Estimates, from a fitted model

Columns: ML-estimated highest optical phonon frequency [cm⁻¹]; ML-estimated bulk modulus [gigapascals]; ML-estimated thermal conductivity k [W m⁻¹ K⁻¹]; ML-estimated rigidity modulus [GPa]; ML-estimated formation energy [eV atom⁻¹]
NaTiMn₂O₆ is 740 139 3.16 71 -2.41
Cs₄SrP₆O₁₈ is 1200 31.7 1.15 17.7 -2.65
TmTaO₄ is 820 169 2.88 78 -3.57
Sr₂GaFeS₅ is 400 54 1.62 24.1 -1.54
Fe₁.₁₀₈₄Ga₁.₆₆₂₆Mn₀.₂₀₃O₄ is 710 192 5.4 69 -2.05
K0.8Na0.2Rb2ScF6 is 530 36.2 1.33 19.8 -3.59
Ge₁.₉₆Te₀.₀₄O₃ is 830 38.9 5.6 26.0 -1.75
La3Hg4 is 110 55 8.6 19.1 -0.56